Estimated by a model fitted to DFT

ferroelectric orthorhombic hafnia, substitutional Zr impurity at the Hf site paired with a substitutional Re impurity at the Hf site (ZrHf–ReHf) by ML-predicted HSE06 (remark: shallow levels aren't counted) -> (0/−1) CTL above the VBM 4.61 eV
α-aluminum oxide, substitutional Zn impurity at the Al site paired with a substitutional Li impurity at the Al site (ZnAl–LiAl) by surrogate HSE06 (remark: shallow levels aren't counted) -> (0/−1) CTL above the VBM 1.17 eV